ML estimates for known or invented materials (not first-principles results):

ML-r2SCAN+rVV10 run on Al4VZn10S17 [No. 119] finished: predicted band gap = 1.03 eV
ML-r2SCAN run on Ca12Ga5Al [No. 71] finished: predicted band gap = 0.00 eV